compound, space group, system, functional, remark, result
GaSe (0001) [P6̄m2] grown on LuNiSb (110) [F4̄3m], -, -, ML-r2SCAN+rVV10, this method failed a lab check, work of separation 0.54 J m⁻²
monoclinic ThSiO₄(110) slab, #15, -, ML-r2SCAN meta-GGA, -, γ_surf 1.13 J m⁻²
MgBr₂ (0001) [P3̄m1] grown on Ba₂OTe (001) [P4/nmm], -, -, ML-r2SCAN+rVV10 with HSE06 band edges, -, valence-band offset (MgBr₂ minus Ba₂OTe) -3.58 eV
orthorhombic Y₄Se₃Br, #65, -, ML-r2SCAN+rVV10, -, ΔEf -1.87 eV/atom
orthorhombic Mg₂(BO₃)F(111) slab, #62, from the bulk band edges, ML-r2SCAN meta-GGA, -, valence band maximum below the vacuum level 6.14 eV
Ti (0001)–single-layer α-In₂Se₃ (octahedral In down) interface, -, -, ML-r2SCAN+rVV10, -, Wad (unrelaxed) 6.54 J m⁻²
hexagonal Ba₃TlZn₂PdS₂O₁₃, #194, -, ML-r2SCAN meta-GGA, -, me* 5.2 m₀
Sr2CeO4, Fd-3m, -, ML-r2SCAN meta-GGA, -, electronic contribution to the dielectric constant from r2SCAN 3.75
Mg₂La/ZnSe (001), -, -, ML-r2SCAN with HSE06 band edges, this method failed a lab check, Ec − EF at the interface 0.38 eV
triclinic C₂₂H₂₄O₆S₂, #2, -, ML-r2SCAN+rVV10, -, me* 6.4 m₀
monoclinic Na₂La₃AgSe₆, #5, -, ML-r2SCAN+rVV10, -, hole effective mass 1.36 m₀
orthorhombic Sc₆IrGa₅, #65, -, ML-r2SCAN meta-GGA, -, predicted E_gap 0.00 eV